Nb3Rh2Fe (P4/mmm) by ML-r²SCAN => mean ε2 over 800–2500 nm (interband only, no Drude term) 53.6
Ca2Cd3Ag13Au16 (I4/mmm, #139) by ML-r²SCAN => mean ε2 over 800–2500 nm (interband only, no Drude term) 42.9
Nb14ReGa (P4/mmm) by ML-r²SCAN => mean ε2 over 800–2500 nm (interband only, no Drude term) 59.4
Zr10Co3W3C9 (P3m1, #156) by ML-r²SCAN => mean ε2 over 800–2500 nm (interband only, no Drude term) 36.9
Mn2GaSb (I4/mmm, #139) by ML-r²SCAN => mean ε2 over 800–2500 nm (interband only, no Drude term) 36.4
Sc5Mg2InPd2 (P4/mbm, #127) by ML-r²SCAN => mean ε2 over 800–2500 nm (interband only, no Drude term) 38.3
Ta2Cr10Fe3Mo3Pt2 (Pm) by ML-r²SCAN => mean ε2 over 800–2500 nm (interband only, no Drude term) 59.0
CaTa17Si5C13 (P3, #143) by ML-r²SCAN => mean ε2 over 800–2500 nm (interband only, no Drude term) 41.0